Machine-learning estimates, not calculations

| Crystal | Symmetry | Case | Theory | Result |
|---|---|---|---|---|
| monoclinic ZrO2 | - | 1NN complex of a single Cd atom replacing Zr with an extra Cu atom between lattice sites | ML-estimated HSE06 | pair binding energy (Cd_Zr(0) + Cu_i(+3) → Cd_Zr–Cu_i(+3)) 0.58 eV |
| periclase (MgO) | - | Ca on Mg's site next to F on O's site | ML-estimated HSE06 | binding energy for all-neutral constituents 0.09 eV |
| c-BN | - | nearest-neighbour pair of one C atom in place of a host B atom and As occupying one N site | ML-HSE06 | energy released by the reaction As_N(0) + C_B(+1) → As_N–C_B(+1) 0.75 eV |
| wurtzite AlN | - | nearest-neighbour configuration of one Sn atom in place of a host Al atom and one Mn atom in place of a host Al atom | ML-predicted HSE06 | charge-neutral pair binding energy 3.01 eV |
| InGaZnO4 | P2/m | Na_Zn substitutional defect and a single Y atom replacing In on neighbouring sites, an ordered alloy | ML-HSE06 | binding energy (positive if they attract) (Na_Zn(+1) + Y_In(0) → Na_Zn–Y_In(+1)) 0.12 eV |
| monoclinic HfO2 | P21/c | P_Hf substitutional defect paired with a single P atom replacing Hf at nearest-neighbour distance | estimated HSE06 | binding energy associated with P_Hf(+1) + P_Hf(+1) → P_Hf–P_Hf(+2) 0.73 eV |
| zinc-blende GaP | - | Si_P-Zn_Ga complex | ML-HSE06 | equilibrium binding energy at the conduction band's bottom -0.59 eV |
| HfZrO4 | Pc | Ga on Zr's site next to Ge on Hf's site, an ordered alloy | ML-HSE06 | energy released by the reaction Ga_Zr(0) + Ge_Hf(+1) → Ga_Zr–Ge_Hf(+1) 0.44 eV |
| CaF2 | Fm-3m | nearest-neighbour configuration of the Cl_F substitutional defect and In occupying one Ca site | estimated HSE06 | energy released by the reaction Cl_F(0) + In_Ca(-1) → Cl_F–In_Ca(-1) 0.7 eV |
| bixbyite In2O3 | - | Ag_In-Be_In complex | surrogate HSE06 | reaction energy gain for Ag_In(0) + Be_In(-1) → Ag_In–Be_In(-1) 0.91 eV |
| ZB GaAs | - | substitutional Te on the As sublattice beside Si on the As site | estimated HSE06 | binding energy associated with Si_As(-1) + Te_As(+1) → Si_As–Te_As(0) 0.28 eV |
| C | Fd-3m | missing carbon atom beside silver substituting for carbon | ML-estimated HSE06 | energy gain upon Ag_C(-2) + v_C(-1) → Ag_C–v_C(-3) 7.38 eV |
| α-Al2O3 | - | Sc at an Al site beside Ge substituting for Al | estimated HSE06 | fixed-charge binding energy for Ge_Al(-1) + Sc_Al(0) → Ge_Al–Sc_Al(-1) 0.28 eV |
| alpha-quartz GeO2 | P3121 | V_Ge-Cu_i complex | ML-HSE06 | energy lowering upon pairing, v_Ge(0) + Cu_i(+1) → v_Ge–Cu_i(+1) 2.17 eV |
| 4H-SiC | - | nearest-neighbor pair of a Co atom at an interstitial site and In substituting for Si | estimated HSE06 | E_B (neutral) 2.88 eV |
| silicon | - | interstitial Fe next to an extra N atom between lattice sites | ML-estimated HSE06 | energy gain upon Fe_i(+1) + N_i(0) → Fe_i–N_i(+1) 1.27 eV |
| wurtzite ZnO | - | S on O's site next to Sn on Zn's site | surrogate HSE06 | reaction energy gain for S_O(0) + Sn_Zn(+1) + e⁻ → S_O–Sn_Zn(0) -0.01 eV |
| beta-Ga2O3 | C2/m | P in place of one O atom next to a missing Ga atom | surrogate HSE06 | binding energy evaluated at the host's own trapped hole's level 6.76 eV |
| cubic BAs | - | complex of a Be atom occupying a B site and a Hf atom occupying a B site | ML-HSE06 | binding energy evaluated at mid-gap 0.51 eV |
| bulk 2H-WSe2 | - | Si occupying one W site in the first coordination shell of Ga on the W sublattice | estimated HSE06 | energy released by the reaction Ga_W(-1) + Si_W(-1) → Ga_W–Si_W(-2) 0.05 eV |
| zinc-blende InP | - | S on P's site next to Te on P's site | surrogate HSE06 | binding energy (positive if they attract) (between neutral defects) -0.29 eV |
| wurtzite GaN | P63mc | nearest-neighbor pair of O in place of one N atom and substitutional Cu on the Ga sublattice | ML-predicted HSE06 | charge-conserving binding energy for Cu_Ga(0) + O_N(+1) → Cu_Ga–O_N(+1) 0.38 eV |
| wurtzite BeO | - | F on O's site next to Mo on Be's site | surrogate HSE06 | binding energy of the complex formed via F_O(-1) + Mo_Be(-3) → F_O–Mo_Be(-4) 2.45 eV |
| cubic ZnTe | - | extra C atom between lattice sites in the first coordination shell of Mo on the Zn sublattice | surrogate HSE06 | stabilization energy of the pair in Mo_Zn(0) + C_i(-1) → Mo_Zn–C_i(-1) 0.76 eV |
| hafnon, HfSiO4 | - | nearest-neighbour pair of the Se_O substitutional defect and a single Zn atom replacing Si | surrogate HSE06 | binding energy (positive if they attract) (Se_O(+2) + Zn_Si(0) → Se_O–Zn_Si(+2)) 3.88 eV |
| tetragonal SrTiO3 | I4/mcm | Si-on-Ti substitution as a nearest neighbour of substitutional N on the O site | ML-HSE06 | binding energy evaluated at the conduction band's bottom -0.08 eV |
| SiGe, ordered as zinc blende (the real alloy is random) | - | interstitial C atom directly beside one Ga atom in place of a host Si atom | ML-estimated HSE06 | defect-pair binding energy for Ga_Si(-1) + C_i(+1) + h⁺ → Ga_Si–C_i(+1) 0.63 eV |
| low quartz (SiO2) | - | As on O's site next to N on O's site | ML-predicted HSE06 | binding energy with the Fermi level at the conduction band's bottom -0.59 eV |
| zinc-blende AlAs | - | first-neighbour pair formed by a vacancy left by a missing Al atom and a single Cu interstitial | ML-estimated HSE06 | binding energy (positive if they attract) (v_Al(0) + Cu_i(+1) → v_Al–Cu_i(+1)) 0.81 eV |
| zircon-type ZrSiO4 | - | Mg_Zr-O_Si complex | ML-HSE06 | binding energy (positive if they attract) (Mg_Zr(-2) + O_Si(0) → Mg_Zr–O_Si(-2)) 0.47 eV |
| bulk 2H-WS2 | - | Ag on W's site next to interstitial Fe | estimated HSE06 | fixed-charge binding energy for Ag_W(-1) + Fe_i(+1) → Ag_W–Fe_i(0) 1.73 eV |
| germanium | - | nearest-neighbor pair of interstitial chromium and boron replacing a germanium atom | ML-estimated HSE06 | binding energy (positive if they attract) (B_Ge(-1) + Cr_i(+2) → B_Ge–Cr_i(+1)) 0.63 eV |